Approximate values from a learned model for known or invented materials.

Calculations on a H monovacancy (VH) in S9H7ClO4Zn [No. 15] with ML-HSE06 (remark: further charges may be stable) yield an ε(+1/0) − E_v of 0.98 eV.

Calculations on a substitutional Pb impurity at the Bi site (PbBi) in Ca6Bi2AsP [No. 14] with ML-r2SCAN+rVV10 with HSE06 band edges (remark: further charges may be stable) yield an ε(+1/0) − E_v of 0.11 eV.